# Predictions of a model fitted to DFT for real and hypothetical materials (not first-principles results)

Calculations on Ba3Pt2Sb4 in No. 12 with ML-r2SCAN+rVV10 yield a modulus of elasticity in shear of 25.2 GPa.
With ML-DFT-r2SCAN, we obtain for Ba5Ca2 in No. 160 a Drude plasma frequency of 1.05 eV.
Calculations on the (111) surface of Co3Re3MoRh in I4/mcm with ML-RPBE yield a ΔE_Cl (RPBE) of -1.55 eV.
With ML-r2SCAN+rVV10 with HSE06 band edges, we obtain for a ZrN(100) contact to monolayer GeS (remark: this method failed a lab check) a Schottky barrier height for electrons of 0.38 eV.
With ML-r2SCAN+rVV10, we obtain for TlO(OH) in No. 31 an electron effective mass m* of 0.178 m_0.
Calculations on Sr7Cu8ZnO16 in Cm with ML-r2SCAN+U and HSE06 yield a high-frequency dielectric constant of 4.73.
Calculations on a dilute Sr solute in Ru in Im-3m with ML-DFT-r2SCAN yield an enthalpy of dissolution of the solute from its elemental form of 4.28 eV.
With ML-DFT-r2SCAN, we obtain for RbVF3 in No. 194 a modulus of elasticity in shear of 26.4 GPa.